{"formula": "AgAlS2", "sg": "I-42d", "case": "Ag(i)", "xc": "ML-DD-RSH-CAM", "remark": "further charges may be stable", "transition level above valence band (+1/0) [eV]": 3.61}
{"formula": "In0.8125Al0.1875As0.5P0.5/In0.625Ga0.375As0.5P0.5 heterojunction (substrate: GaAs(001))", "xc": "ML-HSE06 with spin–orbit coupling", "remark": "this method failed a lab check", "electron barrier from the first layer into the second [eV]": -0.11}
{"formula": "Ir5CuNi6", "sg": "Pmmn", "case": "(010) surface", "xc": "ML-r²SCAN+rVV10", "work function [eV]": 4.99}
{"formula": "Co7(TiO3)(P2O7)3", "sg": "P-1", "xc": "ML-r²SCAN+U", "energy of formation [eV per atom]": -2.17}
{"formula": "Mg5Ga2 in contact with SiGe(100)", "xc": "ML-r²SCAN with HSE06 band edges", "remark": "this method failed a lab check", "electron barrier [eV]": 0.53}
{"formula": "Nb5AlC2", "sg": "Immm", "xc": "ML-r²SCAN", "bulk modulus [GPa]": 197}
{"formula": "amorphous Ga65Ag35 oxide", "xc": "ML-r²SCAN+rVV10", "remark": "a learned potential made the glass", "formation energy [eV/atom]": -1.62}
{"formula": "amorphous hafnium yttrium tantalum oxide (Y/(Hf+Y+Ta) = 0.29, Ta/(Hf+Y+Ta) = 0.28)", "xc": "ML-r²SCAN with HSE06's shift", "remark": "a learned potential made the glass; this method failed a lab check", "predicted Tauc gap [eV]": 5.02}